SrRu$_{2}$GeSi in I4mm, No. 107 was studied in ML-r2SCAN meta-GGA, where its formation enthalpy equals -0.6 eV per atom.